A fitted model's guesses for materials that may not exist (not calculations)

Formula & Space group & Case & Functional & Remark & Result \\
\hline
Cr1 Cs1 F8 K2 Zn1 & C2/c, #15 & - & ML-HSE06 hybrid DFT & - & estimated band gap 5.64 eV \\
Ba$_{0.5}$Pb$_{0.5}$Zr$_{0.25}$Hf$_{0.75}$O$_{3}$–KTaO$_{3}$ heterointerface on a (001) KTaO$_{3}$ substrate & - & - & an ML model of a dielectric-dependent hybrid + SOC & this method failed a lab check & hole barrier from the first layer into the second 0.77 eV \\
(104)-oriented Al2 Fe1 Rh1 surface & P4/mmm, #123 & - & ML-r2SCAN meta-GGA & - & work function 4.69 eV \\
Sb & Fm$\bar{3}$m, #225 & Ag at infinite dilution & ML-r2SCAN meta-GGA & - & heat of solution from its element 0.33 eV \\
melt-quenched amorphous Hf$_{0.69}$Sc$_{0.18}$Al$_{0.13}$O$_{1.845}$ & - & - & ML-r2SCAN with HSE06's shift & a learned potential made the glass; this method failed a lab check & estimated Tauc gap 5.53 eV \\
Ti(Bi) alloy at 650 K & - & - & ML-r2SCAN meta-GGA & - & free energy of segregation to grain boundaries -0.38 eV \\
Al2 Cs6 Cu4 Hg3 Pb3 W1 & Cc, #9 & - & ML-r2SCAN meta-GGA & - & shear modulus 7.1 GPa \\
W(110) deposited on Sr$_{2}$TiO$_{4}$(001) (K2NiF4 type) & - & - & ML-r2SCAN+rVV10 & this method failed a lab check & work of separation 1.38 J/m² \\